formula & theory & remark & Schottky barrier Φ$_p$ [eV] \\
\hline
Pt$_2$Si(101) [I4/mmm] contact on TbN(100) [Fm-3m] & ML-r2SCAN+rVV10 with HSE06 band edges & this method failed a lab check; 4f levels left out & 0.68 \\
Fm-3m Ir2P(110) on Pm-3m BaSnO3(100) & ML-r2SCAN+rVV10 with HSE06 band edges & this method failed a lab check & 2.42 \\
Nd(0001) [P6$_3$/mmc] contact on ZrO$_2$(110) [P2$_1$/c] & ML-r2SCAN+rVV10 with HSE06 band edges & this method failed a lab check; 4f levels left out & 4.50 \\
MoP(0001) [P-6m2] contact on Ca$_4$Al$_6$O$_{13}$(100) [I-43m] & ML-r2SCAN+rVV10 with HSE06 band edges & this method failed a lab check & 4.22 \\